Surrogate-model predictions (not calculations)

We ran ML-HSE06, on the structure from r2SCAN+U on VBaO3 (P-1) and found that its electronic dielectric constant is 3.8.
We ran ML-r2SCAN+rVV10 with HSE06 band edges on a film of P3m1 CuScS2(11-20) on Cm B4C(010) and found that its hole barrier from CuScS2 into B4C is 0.6 eV.
When the (001) surface of La3Pt4Ge6 (P21/m) is calculated with ML-r2SCAN, the work function Φ is 4.0 eV.
When Ge2BiSb (I-42d) is calculated with ML-r2SCAN+rVV10, the bulk modulus B is 44 GPa.